Mg₂CdZnS₄ (I4̄2m, no. 121), F dopant on a S site | ML-DFT-HSE06 (remark: further charges may be stable) | (+1/0) CTL below the CBM: 0.67 eV
Al₅C₃N (P6₃/mmc, no. 194), Fe dopant on an Al site | ML-r²SCAN with HSE06 band edges (remark: further charges may be stable) | (+1/0) CTL below the CBM: 1.94 eV
Y₃Cu₃As₄ (I4̄3d, no. 220), interstitial H | ML-DD-RSH-CAM (remark: further charges may be stable) | (+1/0) CTL below the CBM: 0.03 eV
Sr2Lu2O5 (P21/m), Sr on Lu's site | ML-r²SCAN with HSE06 band edges (remark: further charges may be stable) | (+1/0) CTL below the CBM: 4.27 eV
MgRh2Se4 (Fd-3m), interstitial H | ML-DD-RSH-CAM (remark: further charges may be stable) | (+1/0) CTL below the CBM: 0.54 eV
Ag₂FeGeS₄ (I4̄, no. 82), S-on-Ag antisite defect | ML-DD-RSH-CAM (remark: further charges may be stable) | (+1/0) CTL below the CBM: 1.74 eV
CaB₂C₂ (I4/mcm, no. 140), Be dopant on a B site | ML-r²SCAN with HSE06 band edges (remark: further charges may be stable) | (+1/0) CTL below the CBM: 1.02 eV
MgCd₂Te₃ (Cc, no. 9), In dopant on a Cd site | ML-r²SCAN+rVV10 with HSE06 band edges (remark: further charges may be stable) | (+1/0) CTL below the CBM: 0.19 eV
RbMgSb (P4/nmm, no. 129), Mg-on-Sb antisite defect | ML-r²SCAN+rVV10 with HSE06 band edges (remark: further charges may be stable) | (+1/0) CTL below the CBM: 0.77 eV
magnesium pyrovanadate (P1̄, no. 2), Mg-on-vanadium antisite defect | ML-DFT-HSE06 (remark: further charges may be stable) | (+1/0) CTL below the CBM: 2.96 eV
gallium(II) sulfide (P6̄m2, no. 187), Sn dopant on a S site | ML-DFT-HSE06 (remark: further charges may be stable) | (+1/0) CTL below the CBM: 1.85 eV
C₁₈H₆F₆N₂O₄ (P2₁/c, no. 14), N vacancy defect | ML-DFT-HSE06 (remark: further charges may be stable) | (+1/0) CTL below the CBM: 3.10 eV
chalcopyrite BeGeAs₂, As-on-Ge antisite defect | ML-r²SCAN with HSE06 band edges (remark: further charges may be stable) | (+1/0) CTL below the CBM: 0.45 eV
Ga₂GeO₅ (Cmcm, no. 63), N dopant on an O site | ML-DFT-HSE06 (remark: further charges may be stable) | (+1/0) CTL below the CBM: 3.30 eV
In₃GaO₆ (R3̄, no. 148), native In interstitial | ML-DFT-HSE06 (remark: further charges may be stable) | (+1/0) CTL below the CBM: 0.00 eV
ZnF2 (Pnma), La on Zn's site | ML-r²SCAN with HSE06 band edges (remark: further charges may be stable) | (+1/0) CTL below the CBM: 0.34 eV
SeS3 (R-3c), Cl on Se's site | ML-r²SCAN with HSE06 band edges (remark: further charges may be stable) | (+1/0) CTL below the CBM: 1.10 eV
Sr2WO5 (P21/c), W vacancy | ML-DFT-HSE06 (remark: further charges may be stable) | (+1/0) CTL below the CBM: 2.97 eV
silver bismuth selenide (R3̄m, no. 166), Br dopant on a Se site | ML-r²SCAN with HSE06 band edges (remark: further charges may be stable) | (+1/0) CTL below the CBM: 0.00 eV
EuO₂ (C2/c, no. 15), N dopant on an O site | ML-DFT-HSE06 (remark: further charges may be stable) | (+1/0) CTL below the CBM: 1.69 eV
RbCdHfF₇ (Cmcm, no. 63), Ca dopant on a Rb site | ML-r²SCAN+rVV10 with HSE06 band edges (remark: further charges may be stable) | (+1/0) CTL below the CBM: 1.29 eV
lutetium oxide (Ia3̄, no. 206), native Lu interstitial | ML-r²SCAN with HSE06 band edges (remark: further charges may be stable) | (+1/0) CTL below the CBM: 0.43 eV
BaSnNbN3 (P4/nmm), S on N's site | ML-DFT-HSE06 (remark: further charges may be stable) | (+1/0) CTL below the CBM: 0.14 eV
BiIrSe (P2₁3, no. 198), F dopant on a Se site | ML-DD-RSH-CAM (remark: further charges may be stable) | (+1/0) CTL below the CBM: 0.04 eV
In₂MoO₄(TeO₃)₂ (P2₁/c, no. 14), F dopant on an O site | ML-r²SCAN+rVV10 with HSE06 band edges (remark: further charges may be stable) | (+1/0) CTL below the CBM: 0.96 eV
BN (F-43m), Se on N's site | ML-DFT-HSE06 (remark: further charges may be stable) | (+1/0) CTL below the CBM: 0.57 eV
scandium disilicate (C2/m, no. 12), Br dopant on an O site | ML-r²SCAN with HSE06 band edges (remark: further charges may be stable) | (+1/0) CTL below the CBM: 1.02 eV
Nb₂Se₉ (P1̄, no. 2), Sb dopant on a Se site | ML-r²SCAN+rVV10 with HSE06 band edges (remark: further charges may be stable) | (+1/0) CTL below the CBM: 1.19 eV
AgGaP₂Se₆ (P3̄1c, no. 163), F dopant on a Se site | ML-r²SCAN+rVV10 with HSE06 band edges (remark: further charges may be stable) | (+1/0) CTL below the CBM: 0.65 eV
CdSiAsP (Cc, no. 9), In dopant on a Cd site | ML-r²SCAN with HSE06 band edges (remark: further charges may be stable) | (+1/0) CTL below the CBM: 0.01 eV
K2GeF6 (P-3m1), Cl on F's site | ML-DFT-HSE06 (remark: further charges may be stable) | (+1/0) CTL below the CBM: 6.87 eV
Mg₃Al₂P₄ (C2/c, no. 15), Si dopant on an Al site | ML-r²SCAN with HSE06 band edges (remark: further charges may be stable) | (+1/0) CTL below the CBM: 0.06 eV